Properties predicted by machine learning for real and hypothetical materials (not first-principles results):

[ML-r²SCAN] Cu-Hf-Ir compound CuHf3Ir2 (Fmm2): phonon-limited resistivity at 300 K = 58 μΩ cm
[ML-r²SCAN] calcium nickel arsenide (Ca2NiAs2) (Cmc21): phonon-limited resistivity at 300 K = 63 μΩ cm
[ML-r²SCAN] Nb8Zn5Ge5Te6 (P4/mmm): phonon-limited resistivity at 300 K = 52 μΩ cm
[ML-r²SCAN] samarium indium nickel germanide (SmInNiGe) (P-3): phonon-limited resistivity at 300 K = 36 μΩ cm
[ML-r²SCAN] Pd-Pt-Cu compound Pd2PtCu5 (I4/mmm): phonon-limited resistivity at 300 K = 3.5 μΩ cm
[ML-GGA-PBEsol] Cu-Pd-Ru-Pt compound Cu7Pd3Ru21Pt (Fm-3m): phonon-limited resistivity at 300 K = 23 μΩ cm
[ML-r²SCAN] niobium germanide (Nb3Ge5) (P31): phonon-limited resistivity at 300 K = 120 μΩ cm
[ML-GGA-PBEsol] Sc-Co-Sn compound ScCo4Sn (P6/mmm): phonon-limited resistivity at 300 K = 43 μΩ cm
[ML-GGA-PBEsol] Ba16Mg3In4Cu9 (Imm2): phonon-limited resistivity at 300 K = 163 μΩ cm
[ML-PBEsol with spin–orbit coupling] hafnium oxide (Hf2O) (P-3m1): phonon-limited resistivity at 300 K = 21 μΩ cm
[ML-GGA-PBEsol] Hf3TaTi4Ni5Sn5Ru (P-43m): phonon-limited resistivity at 300 K = 95 μΩ cm
[ML-r²SCAN] Ho2IrGe2 (C2/m): phonon-limited resistivity at 300 K = 66 μΩ cm
[ML-r²SCAN] Ba10Cu2NiAu4 (C2/c): phonon-limited resistivity at 300 K = 117 μΩ cm
[ML-PBEsol with spin–orbit coupling] BaPdGa (P213): phonon-limited resistivity at 300 K = 69 μΩ cm
[ML-r²SCAN] Zr6As5O (C2/m): phonon-limited resistivity at 300 K = 65 μΩ cm
[ML-r²SCAN] BaMgAl3Ga2RuPt2 (Pmmm): phonon-limited resistivity at 300 K = 19 μΩ cm